ML-r2SCAN+U gives Ba24OsV7O40 (I-4m2, No. 119) an average electron effective mass of 7.6 mₑ.
ML-DFT-r2SCAN gives Rb2BaMgSb2O8 (R3m, No. 160) an average electron effective mass of 0.42 mₑ.
ML-DFT-r2SCAN gives BaSr7Zr7PbO24 (C2) an average electron effective mass of 0.71 mₑ.
ML-r2SCAN+rVV10 predicts that Rb3Ba2NpS2O4 (P3) has an average electron effective mass of 10.8 mₑ.
ML-r2SCAN+rVV10 predicts that B6H15F4VPt (P-1, No. 2) has an average electron effective mass of 11.1 mₑ.
ML-r2SCAN+U predicts that KBaUCl6 (P-31c, No. 163) has an average electron effective mass of 7.1 mₑ.
ML-r2SCAN+rVV10 gives C6H15N3OV2 (P-3) an average electron effective mass of 13.8 mₑ.
ML-r2SCAN+rVV10 gives Nd2ScInO6 (P31m, No. 157) an average electron effective mass of 0.55 mₑ.
ML-HSE06 with spin-orbit coupling where it matters, over all directions gives In3AsO7 (Cmcm, No. 63) an average electron effective mass of 0.224 mₑ.
ML-r2SCAN+U predicts that CuNiPuO6 (C2/c, No. 15) has an average electron effective mass of 3.6 mₑ.
ML-r2SCAN+U predicts that LuBiGa2Mo2O12 (Pc, No. 7) has an average electron effective mass of 2.19 mₑ.
ML-DFT-r2SCAN gives Li2FeGaS4 (I-42m, No. 121) an average electron effective mass of 6.1 mₑ.
ML-r2SCAN+rVV10 gives C18H13BrN2O (P-1, No. 2) an average electron effective mass of 6.4 mₑ.
ML-r2SCAN+rVV10 predicts that BiCu5S4 (Pmmn) has an average electron effective mass of 0.44 mₑ.
ML-r2SCAN+U predicts that NdSc3Al6FeO16 (R32, No. 155) has an average electron effective mass of 9.1 mₑ.
ML-r2SCAN+U gives Li5InFe9O16 (C2/c, No. 15) an average electron effective mass of 5.8 mₑ.
ML-DFT-r2SCAN predicts that KLiCaP2O7 (Pmc21, No. 26) has an average electron effective mass of 0.57 mₑ.
ML-r2SCAN+rVV10 predicts that Cs2Na3ScO4 (Im-3m, No. 229) has an average electron effective mass of 0.46 mₑ.
ML-DFT-r2SCAN gives MgWRh2Sb2 (I-42d, No. 122) an average electron effective mass of 0.64 mₑ.
ML-r2SCAN+U gives Ca2MnNbO6 (P21/m, No. 11) an average electron effective mass of 1.18 mₑ.
ML-r2SCAN+rVV10 gives H18C5Se8Br2N2 (Cm, No. 8) an average electron effective mass of 1.15 mₑ.
ML-r2SCAN+rVV10 predicts that Na3GeTe3 (P21/c, No. 14) has an average electron effective mass of 0.73 mₑ.
ML-r2SCAN+rVV10 gives Sb3PbBr6 (R-3, No. 148) an average electron effective mass of 1.10 mₑ.
ML-r2SCAN+U predicts that BaCoNbO5 (R-3, No. 148) has an average electron effective mass of 5.5 mₑ.
ML-DFT-r2SCAN predicts that Na2Cu3Ge4O12 (P-1) has an average electron effective mass of 6.3 mₑ.
ML-r2SCAN+rVV10 predicts that K5LiBr6 (C2/m, No. 12) has an average electron effective mass of 0.39 mₑ.
ML-HSE06 with spin-orbit coupling where it matters, over all directions gives In7BAs8 (F-43m, No. 216) an average electron effective mass of 0.054 mₑ.
ML-DFT-r2SCAN predicts that Sr10(AsO4)6Se (P-3, No. 147) has an average electron effective mass of 0.49 mₑ.
ML-r2SCAN+U predicts that YNbO3 (Pca21, No. 29) has an average electron effective mass of 2.54 mₑ.
ML-DFT-r2SCAN gives SrCaCuO3 (C2/m, No. 12) an average electron effective mass of 1.76 mₑ.
ML-DFT-r2SCAN gives NaRhS2 (P-3m1, No. 164) an average electron effective mass of 0.51 mₑ.
ML-r2SCAN+rVV10 predicts that Rb6Ca4I3Br3F8 (Immm, No. 71) has an average electron effective mass of 0.45 mₑ.